# Surrogate-model predictions for possibly hypothetical materials

Calculations on Ba2LuNbSe3S3 in P2_1/c with ML-HSE06 hybrid DFT yield a predicted band gap of 1.0 eV.
Calculations on Pnma Mg2SiO4(101) on Pbca HfO2(010) with ML-r2SCAN+rVV10 with HSE06 band edges yield a valence offset (film less substrate) of 0.2 eV.
Calculations on cubic Mo3Ga (110) on trigonal SrMg2Bi2 (0001) with ML-r2SCAN+rVV10 with HSE06 band edges (remark: this method failed a lab check) yield an electron barrier of 0.4 eV.
Calculations on F-43m CdS(111)B on I-42d AgAlSe2(110) with ML-r2SCAN+rVV10 with HSE06 band edges yield a valence offset (film less substrate) of -0.5 eV.
With ML-GGA-PBEsol, we obtain for Ti4GaB6 in P-6m2 a resistivity at 300 K of 16 μΩ cm.
Calculations on hexagonal LaGa2 (10-11) on top of rhombohedral Bi2Te3 (0001) with ML-r2SCAN+rVV10 (remark: this method failed a lab check) yield a work of separation of 0.8 J/m².
Calculations on Lu4Bi4Te9Se3 in P6_3/mmc with ML-r2SCAN+rVV10 (remark: without LO-TO splitting) yield a highest zone-center phonon frequency of 191 cm⁻¹.
With ML-r2SCAN meta-GGA, we obtain for Fe0.5Ga0.2B0.16Ge0.14 glass (remark: a learned potential made the glass; the modulus is about 15% above a fully relaxed glass's) a Young's modulus of 122 GPa.
With ML-r2SCAN+rVV10, we obtain for ScAu3S6 in C2/m a formation energy of -0.5 eV per atom.
Calculations on amorphous Si0.58Bi0.26W0.16O2.03 with ML-r2SCAN meta-GGA (remark: a learned potential made the glass) yield a static dielectric constant of 8.
With ML-r2SCAN meta-GGA, we obtain for Ti2MoSi6 in C222 a bulk modulus of 174 GPa.
Calculations on a V (110) coating on corundum-type Ga2O3 (0001) with ML-r2SCAN+rVV10 (remark: this method failed a lab check) yield a work of separation of 2.5 J/m².